Surrogate-model predictions

Compound & Method & Remark & W$_{sep}$ [J/m^2] \\
\hline
Pm-3m Ni3Si(111) on P6222 TaGe2(0001) & estimated r2SCAN+rVV10 & - & 4.1 \\
TaS$_3$(10$\bar{1}$) on top of CaZnF$_4$(101) & estimated r2SCAN+rVV10 & this method failed a lab check: work of separation & 0.3 \\